# ML estimates for possibly hypothetical materials

AlAs3O9 in C2/c, single Al ↔ As site swap, charge: 0 by ML-r²SCAN => formation energy of a close antisite pair 2.06 eV
Sc2V4Si5 in Ibam, single V ↔ Sc site swap, charge: 0 by ML-r²SCAN => formation energy of a close antisite pair 1.72 eV
HgCrTeO6 in P312, Hg and Te on each other's sites, charge: 0 by ML-r²SCAN => formation energy of a close antisite pair 3.01 eV
Sn(TeO3)2 in P21/c, Sn and Te on each other's sites, charge: 0 by ML-r²SCAN => formation energy of a close antisite pair 3.21 eV
Au5InP in P4/mmm, single In ↔ Au site swap, charge: 0 by ML-r²SCAN => formation energy of a close antisite pair 0.55 eV
TiSiO4 in P3121, Ti and Si on each other's sites, charge: 0 by ML-r²SCAN => formation energy of a close antisite pair 0.56 eV
MgCl2·H2O in Pnma, single Cl ↔ Mg site swap, charge: 0 by ML-r²SCAN => formation energy of a close antisite pair 5.46 eV
Sc2SiS in Cmcm, single Sc ↔ Si site swap, charge: 0 by ML-r²SCAN => formation energy of a close antisite pair 5.13 eV
Mn2BiTe in C2, Mn and Bi on each other's sites, charge: 0 by ML-r²SCAN => formation energy of a close antisite pair 2.02 eV
CaPt2B2C in I4/mmm, single B ↔ C site swap, charge: 0 by ML-r²SCAN => formation energy of a close antisite pair 0.98 eV
Ga3Mg in P63/mmc, single Mg ↔ Ga site swap, charge: 0 by ML-r²SCAN => formation energy of a close antisite pair 0.20 eV
YAgSn in P63mc, single Ag ↔ Sn site swap, charge: 0 by ML-r²SCAN => formation energy of a close antisite pair 1.92 eV
As2WO8 in Cm, single As ↔ W site swap, charge: 0 by ML-r²SCAN => formation energy of a close antisite pair 1.18 eV
Ca3Ni5Ir5PtW2 in P-6m2, single Ir ↔ W site swap, charge: 0 by ML-r²SCAN => formation energy of a close antisite pair 0.35 eV
Sr3Ca2Si2N6 in C2/c, single Sr ↔ Ca site swap, charge: 0 by ML-r²SCAN => formation energy of a close antisite pair 0.49 eV
Lu2Al4SiO11 in P-1, single Al ↔ Lu site swap, charge: 0 by ML-r²SCAN => formation energy of a close antisite pair 2.58 eV
La5Re2O12 in C2/m, single Re ↔ La site swap, charge: 0 by ML-r²SCAN => formation energy of a close antisite pair 5.02 eV
AgB3As2Se2 in P-4m2, single Ag ↔ B site swap, charge: 0 by ML-r²SCAN => formation energy of a close antisite pair 2.20 eV
calcium metasilicate in Pnma, single Ca ↔ Si site swap, charge: 0 by ML-r²SCAN => formation energy of a close antisite pair 5.44 eV
Sc3SnB in Pm-3m, single Sc ↔ Sn site swap, charge: 0 by ML-r²SCAN => formation energy of a close antisite pair 5.19 eV
CdAlPS in R3m, single Al ↔ Cd site swap, charge: 0 by ML-r²SCAN => formation energy of a close antisite pair 0.56 eV
sulfur mononitride in P63/mmc, single N ↔ S site swap, charge: 0 by ML-r²SCAN => formation energy of a close antisite pair 2.93 eV
ZrIr3 in Pm-3m, single Ir ↔ Zr site swap, charge: 0 by ML-r²SCAN => formation energy of a close antisite pair 3.43 eV
Sr2LaAs3O11 in Immm, single La ↔ Sr site swap, charge: 0 by ML-r²SCAN => formation energy of a close antisite pair 0.08 eV